Estimates only: a machine-learned model predicted what each named method would give, and no value below is a calculation or measurement. Some random noise has been added.

Using surrogate r2SCAN, we find that the segregation energy (final minus initial energy as the dopant leaves the semiconductor interior for the best interface site) for Ta at an interstitial site at the SiGe(001) face beneath a layer of YSi (remark: an idealized interface) is about -2.43 eV.
For a single F interstitial at the interface between Cr3Si and Si(110) (remark: an idealized interface), the segregation energy per atom (most stable interface position minus a position inside the semiconductor) at the surrogate r2SCAN level of theory is -1.6 eV.
For NiAl(110)/CoSi(001) with O at 7.0 atoms per nm² between film and substrate (remark: not checked against measurements), the surrogate r2SCAN relaxed work of separation (impurity left on the energetically preferred surface) is 0.7 J m-2.
When Co on Ge's site next to interstitial Ag in zinc-blende SiGe (F-43m, an ordered alloy) is treated with surrogate HSE06, the pairing energy (neutral defects, energy released on pairing) is about 1.55 eV.
The predicted interfacial segregation energy for the vanadium interstitial at the interface between Ca and SiGe(110) (remark: an idealized interface), using surrogate r2SCAN, is -0.9 eV.
For reference, the surrogate r2SCAN interfacial dopant segregation energy for an interstitial Ta atom at an interface site in the Cr/Ge(111) stack (remark: an idealized interface) is -2.3 eV.
Surrogate HSE06 puts the binding energy (neutral defects, positive means attraction) for a hafnium–fluorine defect pair (Hf(Si)–F(Si)) in zinc-blende Si0.5Ge0.5 (an ordered alloy) at 2.13 eV.
